- Na2HgO2(110)/InSe(0001) [P63/mmc] stack: ML-r2SCAN+rVV10 with HSE06 band edges valence band discontinuity ΔEv (positive if higher in the film) -0.08 eV
- melt-quenched amorphous Te18.8Ba11.6Ta5.8O63.8: ML-r2SCAN+rVV10 (remark: a learned potential made the glass) Young modulus 38.8 GPa
- MgS (F-43m), Cu_Mg defect: ML-r2SCAN with HSE06 band edges (remark: further charges may be stable) transition level ε(-/0) measured from the VBM 2.20 eV
- Co2In2O5 (P-3m1): ML-r2SCAN+rVV10 formation energy from the elements -1.47 eV atom⁻¹